Estimates, from a fitted model

ML-estimated band gap [eV]:
CaGa4I2O6, 3.8
Cs2Cd0.42Hg5.58Se7, 1.2
La2Ga0.33Sb0.25Bi0.75S5, 1.7
Sn2Li19Sb3O21, 4.9
TiMg6O8, 4.5
Tl3NbS3.8Se0.2, 2.1
MnPS2.7O0.3, 3.1
Se11Tl4V2, 1.1
Ca4P6SN12, 5.1
Cd0.69Zn0.31Se, 1.9
Br12Cr3Er, 2.0
Ag2S4GeZn, 2.5
Tl0.8K0.2PbI3, 2.2
Sr0.1Ni0.9H12SO10, 5.0
In0.4Ga0.6NO0.05, 2.1
O0.2N1.8, 4.3
Fe2BAs3O12, 3.1
InCd2GdTe5, 1.2
Hg3Rb2Se4, 2.0
Cs1.9K0.1NaFeCl6, 2.3
In0.97Ga0.03N, 1.0
Te2NiReO6, 2.1
SrMgGe2As4, 1.2
LuKGeSe4, 2.2
SbTlS6P2, 2.3
Li3Se0.58S0.42H, 4.2
RbCu2ICl0.4F1.6, 3.1
LiCoGeO3, 3.0
monoclinic Cs3GdAs2S8 (space group C2/c), 2.4
CdCu0.04Cr1.96O4, 2.6
Re6Sr2Te11, 0.28
Tl2SnAs2O6, 2.9